Estimated by a model fitted to DFT

| crystal | theory | remark | work of separation per unit area [J/m2] |
|---|---|---|---|
| C15 LuIr2(100) covered by bcc W(110) | ML-estimated r²SCAN+rVV10 | - | 4.93 |
| P4/mbm Nb3B2(110) on Pm-3m TaIr3(110) | ML-estimated r²SCAN+rVV10 | - | 5.46 |
| cubic MgAl2O4(110) covered by cubic ScPd3(100) | ML-estimated r²SCAN+rVV10 | this method failed a lab check: work of separation | 1.74 |
| I41md NbP(101) on C2/m Zn2V2O7(021) | ML-estimated r²SCAN+rVV10 | this method failed a lab check: work of separation | 1.57 |
| tetragonal BaSrTi2O6(110) [perovskite (100)] covered by fcc Ag(110) | ML-estimated r²SCAN+rVV10 | this method failed a lab check: work of separation | 1.13 |
| P63/mmc Ru(10-10) on Fm-3m PaAs(100) | ML-estimated r²SCAN+rVV10 | - | 4.55 |
| Fm-3m Fe3Al(110) on Fm-3m Na2S(111) | ML-estimated r²SCAN+rVV10 | this method failed a lab check: work of separation | 0.67 |
| F-43m CdTe(110) on F-43m BN(110) | ML-estimated r²SCAN+rVV10 | - | 0.26 |
| tetragonal LaCuOSe(101) covered by bcc W(110) | ML-estimated r²SCAN+rVV10 | this method failed a lab check: work of separation | 1.98 |
| tetragonal Cu2HgSiTe4(103) covered by fcc Pt(100) | ML-estimated r²SCAN+rVV10 | this method failed a lab check: work of separation | 2.79 |
| orthorhombic Ca3SiO(100) covered by orthorhombic SrSn(111) | ML-estimated r²SCAN+rVV10 | this method failed a lab check: work of separation | 0.86 |
| Pm-3m KTaO3(110) on P63/mmc SrCuAs(10-10) | ML-estimated r²SCAN+rVV10 | - | 0.72 |
| perovskite LaLuO3(001) covered by hexagonal WC(10-10) | ML-estimated r²SCAN+rVV10 | this method failed a lab check: work of separation | 1.75 |
| rhombohedral RbSmS2(11-20) covered by orthorhombic Ca2Ge(001) | ML-estimated r²SCAN+rVV10 | - | 0.99 |
| tetragonal SnO(001) covered by tetragonal TiAl3(001) | ML-estimated r²SCAN+rVV10 | this method failed a lab check: work of separation | 1.53 |
| tetragonal Cu2CdSnS4(001) covered by cubic Li2Te(111) | ML-estimated r²SCAN+rVV10 | - | 0.45 |